Machine-learning estimates, not calculations

Q: What does surrogate hybrid DFT (HSE06) give for a missing germanium atom complexed with an interstitial iron atom in zinc-blende SiGe (atomically ordered alloy)?
A: The binding energy (positive if they attract) (v_Ge(-2) + Fe_i(0) → v_Ge–Fe_i(-2)) is 2.03 eV.

Q: What does ML-DFT (r2SCAN) give for nitrogen interstitial migration in rhombohedral lithium tantalate (+1 charge state)?
A: The migration barrier is 1.19 eV.

Q: What does ML-predicted hybrid DFT (HSE06) give for substitutional carbon on the gallium site complexed with substitutional copper on the gallium site in gallium arsenide (remark: shallow levels aren't counted)?
A: The transition level above valence band (0/-1) is 0.29 eV.

Task: estimate the estimated hybrid DFT (HSE06) result for an interstitial cobalt atom complexed with an interstitial chromium atom in corundum (alumina) (remark: shallow levels aren't counted).
Answer: transition level above valence band (+5/+4) 1.16 eV

Task: estimate the ML-estimated hybrid DFT (HSE06) result for In on Mg's site next to La on Mg's site in MgO in Fm-3m (remark: shallow levels aren't counted).
Answer: transition level above valence band (+2/+1) 5.58 eV

Q: What does surrogate hybrid DFT (HSE06) give for substitutional calcium on the cerium site complexed with substitutional strontium on the cerium site in fluorite ceria?
A: The binding energy (positive if they attract) (Fermi level at mid-gap) is -0.28 eV.

Task: estimate the ML-estimated hybrid DFT (HSE06) result for substitutional arsenic on the oxygen site complexed with an oxygen self-interstitial in alpha-quartz silica (remark: shallow levels aren't counted).
Answer: transition level below conduction band (+3/+2) 7.09 eV

Q: What does estimated hybrid DFT (HSE06) give for a selenium-on-tungsten antisite complexed with an interstitial hydrogen atom in 2H-tungsten diselenide (remark: shallow levels aren't counted)?
A: The transition level above valence band (+1/0) is 0.46 eV.

Q: What does ML-predicted DFT (r2SCAN) give for As migration by the vacancy mechanism in GaN in P63mc (wurtzite, on Ga's site, paired with a vacancy of Ga, charge -1)?
A: The migration barrier is 2.9 eV.

Task: estimate the ML-predicted hybrid DFT (HSE06) result for substitutional calcium on the gallium site complexed with substitutional germanium on the gallium site in gallium phosphide.
Answer: binding energy (positive if they attract) (Ca_Ga(-1) + Ge_Ga(+1) → Ca_Ga–Ge_Ga(0)) 0.4 eV

Q: What does surrogate hybrid DFT (HSE06) give for substitutional barium on the zirconium site complexed with substitutional iron on the hafnium site in HZO in Pc, no. 7 (atomically ordered alloy) (remark: shallow levels aren't counted)?
A: The transition level below conduction band (-3/-4) is 1.91 eV.

Q: What does ML-predicted hybrid DFT (HSE06) give for substitutional boron on the carbon site complexed with substitutional niobium on the carbon site in 4H-silicon carbide in P63mc, no. 186?
A: The binding energy (positive if they attract) (Fermi level at the valence band's top) is 0.89 eV.

Q: What does ML-predicted hybrid DFT (HSE06) give for substitutional sulfur on the oxygen site complexed with substitutional silicon on the oxygen site in baddeleyite (zirconia) (remark: shallow levels aren't counted)?
A: The transition level above valence band (+6/+4) is 2.42 eV.

Task: estimate the estimated hybrid DFT (HSE06) result for substitutional carbon on the oxygen site complexed with substitutional selenium on the oxygen site in bixbyite scandium oxide (remark: shallow levels aren't counted).
Answer: transition level above valence band (+4/+2) 2.67 eV

Task: estimate the estimated hybrid DFT (HSE06) result for substitutional selenium on the oxygen site complexed with an interstitial lithium atom in cubic yttrium oxide (remark: shallow levels aren't counted).
Answer: transition level above valence band (+5/+3) 0.19 eV

Task: estimate the ML-hybrid DFT (HSE06) result for substitutional boron on the gallium site complexed with an indium self-interstitial in CuAu-I ordered InGaAs2 in P-4m2, no. 115 (atomically ordered alloy).
Answer: binding energy (positive if they attract) (Fermi level at the valence band's top) 0.34 eV

Q: What does ML-estimated hybrid DFT (HSE06) give for substitutional tin on the lanthanum site complexed with substitutional zirconium on the lanthanum site in A-lanthanum oxide (remark: shallow levels aren't counted)?
A: The transition level above valence band (+2/0) is 3.56 eV.

Task: estimate the ML-estimated hybrid DFT (HSE06) result for substitutional silver on the zinc site complexed with substitutional boron on the zinc site in zinc oxide.
Answer: binding energy (positive if they attract) (Ag_Zn(-1) + B_Zn(+1) → Ag_Zn–B_Zn(0)) 0.78 eV

Q: What does ML-estimated hybrid DFT (HSE06) give for substitutional nitrogen on the oxygen site complexed with substitutional tungsten on the hafnium site in hafnium silicate in I41/amd, no. 141 (remark: shallow levels aren't counted)?
A: The transition level above valence band (+2/+1) is 0.89 eV.

Q: What does surrogate hybrid DFT (HSE06) give for In on Ti's site next to Ta on Ti's site in rutile TiO2 in P42/mnm (remark: shallow levels aren't counted)?
A: The transition level above valence band (+2/+1) is 0.24 eV.

Q: What does ML-estimated DFT (r2SCAN) give for iron interstitial migration in polar orthorhombic hafnium oxide (+3 charge state)?
A: The migration barrier is 2.63 eV.

Q: What does surrogate hybrid DFT (HSE06) give for Se on Si's site next to vanadium (V, which isn't a vacancy) on Si's site in diamond cubic Si in Fd-3m (remark: shallow levels aren't counted)?
A: The transition level above valence band (+1/0) is 0.98 eV.

Task: estimate the estimated hybrid DFT (HSE06) result for substitutional beryllium on the indium site complexed with substitutional silicon on the oxygen site in IGZO in P2/m, no. 10 (atomically ordered alloy).
Answer: binding energy (positive if they attract) (Fermi level at the valence band's top) 3.09 eV

Q: What does ML-hybrid DFT (HSE06) give for a substitutional magnesium impurity complexed with an interstitial cobalt atom in carbon in Fd-3m, no. 227?
A: The binding energy (positive if they attract) (Mg_C(0) + Co_i(+1) → Mg_C–Co_i(+1)) is 2.75 eV.

Task: estimate the ML-hybrid DFT (HSE06) result for a substitutional selenium impurity complexed with an interstitial sodium atom in germanium.
Answer: binding energy (positive if they attract) (Se_Ge(+2) + Na_i(+1) → Se_Ge–Na_i(+3)) -0.55 eV

Task: estimate the ML-hybrid DFT (HSE06) result for substitutional antimony on the indium site complexed with a missing phosphorus atom in indium phosphide.
Answer: binding energy (positive if they attract) (Sb_In(+1) + v_P(0) → Sb_In–v_P(+1)) 1.42 eV

Task: estimate the ML-DFT (r2SCAN) result for vacancy-assisted diffusion of substitutional carbon on oxygen sites in β-gallium oxide (-2 charge state).
Answer: migration barrier 3.59 eV

Q: What does ML-predicted hybrid DFT (HSE06) give for Mg on B's site next to interstitial Li in cubic BAs in F-43m?
A: The binding energy (positive if they attract) (Fermi level at mid-gap) is 0.84 eV.

Q: What does ML-estimated DFT (r2SCAN) give for gallium interstitial migration in garnet YAG (+1 charge state)?
A: The migration barrier is 0.66 eV.

Task: estimate the estimated hybrid DFT (HSE06) result for substitutional carbon on the beryllium site complexed with an interstitial chromium atom in wurtzite beryllium oxide.
Answer: binding energy (positive if they attract) (C_Be(-2) + Cr_i(0) → C_Be–Cr_i(-2)) 4.63 eV

Task: estimate the ML-estimated hybrid DFT (HSE06) result for Li on In's site next to interstitial F in bixbyite In2O3 in Ia-3 (remark: shallow levels aren't counted).
Answer: transition level above valence band (-2/-3) 2.2 eV

Task: estimate the ML-hybrid DFT (HSE06) result for an interstitial carbon atom complexed with an interstitial cobalt atom in aluminum nitride.
Answer: binding energy (positive if they attract) (C_i(-1) + Co_i(+1) → C_i–Co_i(0)) 2.01 eV